Q: What does ML-r2SCAN with HSE06 band edges give for an O monovacancy (V_O) in SrSi6ON8 in #44 (remark: further charges may be stable)?
A: The (0/1-) charge transition level above the VBM is 4.58 eV.

Task: estimate the ML-r2SCAN meta-GGA result for amorphous 68SnO2-19HfO2-13GeO2 (mol%) (remark: a learned potential made the glass).
Answer: static dielectric constant 14.6

Task: estimate the ML-r2SCAN meta-GGA result for Hf3Au3Ga2 in #63.
Answer: plasma frequency ω_p 3.01 eV

Q: What does ML-r2SCAN meta-GGA give for amorphous 62.2HfO2–11.1Al2O3–15.6TeO2–11.1SrO (mol%) (remark: a learned potential made the glass)?
A: The static dielectric constant is 15.7.

Task: estimate the ML-r2SCAN meta-GGA result for an isolated Se impurity in fcc Ta.
Answer: heat of solution ΔH_sol from the pure element 0.15 eV

Q: What does ML-r2SCAN meta-GGA give for InTa3N6 in #11?
A: The predicted bandgap energy is 1.02 eV.

Q: What does ML-r2SCAN+rVV10 give for RaBr2 in C2 (remark: without LO-TO splitting)?
A: The top zone-centre optical mode is 123 cm⁻¹.

Q: What does ML-r2SCAN with HSE06 band edges give for the Fe3Pt/ZnO (0001) interface (remark: this method failed a lab check)?
A: The Φ_Bn is 0.11 eV.

Q: What does ML-r2SCAN+rVV10 give for Rb3Ba2Sn3Sb4P in #4?
A: The electron effective mass is 0.56 mₑ.

Task: estimate the ML-r2SCAN meta-GGA result for the Li7Al7Ga7Te14Se10 (22-1) surface in #8.
Answer: E_vac − E_VBM 5.33 eV

Q: What does ML-r2SCAN with HSE06 band edges give for the Mo3Ga/Si (110) interface (remark: this method failed a lab check)?
A: The Φ_Bn is 0.44 eV.

Task: estimate the ML-DD-RSH-CAM result for Ga on Mg's site in MgSO4 in Cmcm (remark: further charges may be stable).
Answer: (1+/0) charge transition level above the VBM 7.11 eV

Q: What does ML-DFT (PBEsol) give for the HfTiNb2 (210) surface in #216?
A: The WF is 3.82 eV.

Task: estimate the ML-r2SCAN+U result for FeAsO4·2H2O in #14 (remark: without LO-TO splitting).
Answer: top zone-centre optical mode 3580 cm⁻¹

Task: estimate the ML-r2SCAN meta-GGA result for Sr3MgCu5 in #10.
Answer: modulus of rigidity 18.2 GPa

Task: estimate the ML-r2SCAN with HSE06 band edges result for an Al-on-Ta substitution (Al_Ta) in ScTaO4 in #30 (remark: further charges may be stable).
Answer: (1+/0) charge transition level above the VBM 1.12 eV

Q: What does ML-r2SCAN meta-GGA give for the Na4Ti3TlCuW (001) surface in #69?
A: The WF is 2.53 eV.

Q: What does ML-r2SCAN with HSE06 band edges give for H at an interstitial site (H_i) in SmOF in #166 (in the growth that favours it most) (remark: further charges may be stable)?
A: The midgap formation energy is 1.42 eV.

Task: estimate the ML-r2SCAN meta-GGA result for Cs12Gd3YF24 in #7.
Answer: bulk elastic modulus 26.7 GPa

Task: estimate the ML-r2SCAN+rVV10 result for AgPuBr6 in #12.
Answer: m_h 1.65 mₑ

Task: estimate the ML-r2SCAN+rVV10 with HSE06 band edges result for the monoclinic Ga2Se3 (010)/orthorhombic ZrO2 (110) heterojunction.
Answer: valence band offset of Ga2Se3 with respect to ZrO2 2.69 eV

Q: What does ML-r2SCAN+U+rVV10 give for Ni3PtO8 in #212?
A: The formation energy per atom is -0.65 eV/atom.

Task: estimate the ML-r2SCAN meta-GGA result for a Ti3Sn gate on a-Al2O3, with 4.5 O/nm² at the interface (remark: a learned potential made the glass).
Answer: unrelaxed work of adhesion 2.35 J/m2

Task: estimate the ML-r2SCAN meta-GGA result for a Tc3Pt gate on a-ZrO2 (remark: a learned potential made the glass).
Answer: unrelaxed work of adhesion 2.48 J/m2

Q: What does ML-r2SCAN+rVV10 give for a trigonal ThCu2P2 (0001)/orthorhombic GeF2 (100) stack (remark: this method failed a lab check)?
A: The interface separation energy is 0.44 J/m2.

Task: estimate the ML-r2SCAN+rVV10 result for Rb2AuVS4 in #70.
Answer: bulk elastic modulus 22.4 GPa

Q: What does ML-r2SCAN+rVV10 with HSE06 band edges give for the cubic LaSn3 (100)/trigonal Rb2PtC2 (11-20) contact (remark: this method failed a lab check)?
A: The Φ_Bn is 0.49 eV.

Task: estimate the ML-r2SCAN meta-GGA result for Ba8FeAl15O32 in R-3m.
Answer: modulus of rigidity 55 GPa

Q: What does ML-r2SCAN meta-GGA give for Co/Al site exchange in Co9Al3B in #164 (charge: 0)?
A: The energy cost of swapping two nearby atoms is 0.16 eV.

Q: What does ML-r2SCAN+rVV10 give for a stack of two VO(OH)2 monolayers (remark: this method failed a lab check)?
A: The separation work is 0.933 J/m2.

Q: What does ML-r2SCAN meta-GGA give for LiSb(BO3)2 in P21/c?
A: The r2SCAN-BTE orientationally averaged lattice thermal conductivity at 300 K in the isotopically pure limit is 4.7 W/m-K.

Q: What does ML-r2SCAN meta-GGA give for Ag2ZnSiSe4 in #31?
A: The low-frequency dielectric constant is 9.7.